Estimates from a network trained on simulations for possibly hypothetical materials (not first-principles results).

We ran ML-r2SCAN+rVV10 on Mn₄Ru in I4₁/a and found that its states at the Fermi level is 0.570 per eV per atom.
We ran ML-r2SCAN on BaRuFe in P4/nmm and found that its net moment is 0.001 μB per atom.